Estimated by a model fitted to DFT

We ran ML-r²SCAN on O-vacancy-assisted migration of O-site As in rock-salt MgO (Fm-3m) (charge state +1) and found that its migration barrier is 3.14 eV. When C-vacancy-assisted migration of C-site Mo in 4H-CSi (P63mc) (charge state +2) is calculated with surrogate r²SCAN, the migration barrier is 5.25 eV. We ran ML-predicted r²SCAN on Ge migration by the interstitial mechanism in ZrO2 (P42/nmc) (tetragonal, charge +4) and found that its migration barrier is 2.43 eV. We ran ML-r²SCAN on Ca_i migration in rutile GeO2 (P42/mnm) (charge state +2) and found that its migration barrier is 0.43 eV.